Formula; Space group; Theory; Electron effective mass [m_e]
HoGaPO; P6_3/mmc, hexagonal; ML-r²SCAN+rVV10, without spin-orbit coupling, over all directions; 0.75
AgV(PO4)F; P-1, triclinic; ML-r²SCAN+U; 7.2
Cs6Rb4NaNp3S11; Cm, monoclinic; ML-r²SCAN+rVV10; 9.4
BaSrCdSbAs; Cmc2_1, orthorhombic; ML-r²SCAN+rVV10; 0.209
ordered Rb0.5Cs0.5VCl3; R3, rhombohedral; ML-r²SCAN+rVV10; 11.1
antimony oxysulfide (Sb2OS2); P1, triclinic; ML-r²SCAN; 0.54
Sr3Gd4SO12; P-3m1, trigonal; ML-r²SCAN+U; 1.02
Ruddlesden–Popper Cs3Cd2Cl7; -; ML-r²SCAN+rVV10; 0.47
ordered Cs0.5Rb0.5CaAs; P4mm, tetragonal; ML-r²SCAN+rVV10; 0.28
Ca2Mg2ThGe3O12; P-1, triclinic; ML-r²SCAN; 0.46
La2ZnO4; C2/m, monoclinic; ML-r²SCAN; 0.65
NiZnF5; P2_1/c, monoclinic; ML-r²SCAN; 5.5
ordered Mg0.75Zn0.25SnF6; P-3m1, trigonal; ML-r²SCAN; 0.66
SrFeGa3O7; Cmm2, orthorhombic; ML-r²SCAN; 6.9
ScGa2MoO6; C2/c, monoclinic; ML-r²SCAN+U; 0.45
Cs2K2Rb5Ga3F18; P1, triclinic; ML-r²SCAN; 0.54
SrHg2F6; C2/c; ML-r²SCAN; 0.54
Ba2CeTa2N6; I4/mmm, tetragonal; ML-r²SCAN; 2.9
CaLaAlHfO6; P2_1, monoclinic; ML-r²SCAN; 2.9
LaNbS4; P2/c, monoclinic; ML-r²SCAN; 1.33
RuAs4; P2_1/c, monoclinic; ML-r²SCAN+rVV10; 0.48
Sn2(OH)2F6·5H2O; C2/c; ML-r²SCAN+rVV10; 0.61
C14H16Ag2F6N6O8S2; C2/m, monoclinic; ML-r²SCAN+rVV10; 5.6
Na3HTe; P6_3/mmc, hexagonal; ML-r²SCAN; 0.46